Surrogate-model predictions for real and hypothetical materials.

monoclinic Cd4SiI4 (C2/m, no. 12); ML-r2SCAN+rVV10; CBM effective mass: 0.257 mₑ
triclinic Ca3LaAlCo4O12 (P1, no. 1); ML-r2SCAN+U; CBM effective mass: 1.20 mₑ
rhombohedral CsAgIn2Cl8 (R-3, no. 148); ML-r2SCAN+rVV10; CBM effective mass: 0.51 mₑ
Ba2Cd3Fe8Sb2O22 (C2/m); ML-r2SCAN+U; CBM effective mass: 5.0 mₑ
monoclinic Rb2Tl14In7GaB8Te32 (Pm, no. 6); ML-r2SCAN+rVV10; CBM effective mass: 0.54 mₑ
monoclinic LiLuP2S6 (C2/c, no. 15); ML-r2SCAN+rVV10; CBM effective mass: 1.26 mₑ
BaClF (Pnma); ML-DFT-r2SCAN; CBM effective mass: 0.70 mₑ
ZnSnF6 (R-3); ML-r2SCAN+U; CBM effective mass: 0.54 mₑ
triclinic KTaPAuO6 (P-1, no. 2); ML-DFT-r2SCAN; CBM effective mass: 1.16 mₑ
tetragonal Sr4Sn3O10 (I4/mmm, no. 139); ML-DFT-r2SCAN; CBM effective mass: 0.34 mₑ
tetragonal Rb2Li2TeS (P4mm, no. 99); ML-r2SCAN+rVV10; CBM effective mass: 0.32 mₑ
AgSnAsS4 (Imma); ML-DFT-r2SCAN; CBM effective mass: 0.31 mₑ
orthorhombic PaO2I (Cmcm, no. 63); ML-r2SCAN+rVV10; CBM effective mass: 17.6 mₑ
monoclinic BiScCl6 (C2, no. 5); ML-r2SCAN+rVV10; CBM effective mass: 6.1 mₑ
CdBeO2 (Pbca); ML-DFT-r2SCAN; CBM effective mass: 0.34 mₑ
SrSc2Se4 (C2); ML-r2SCAN+rVV10; CBM effective mass: 0.75 mₑ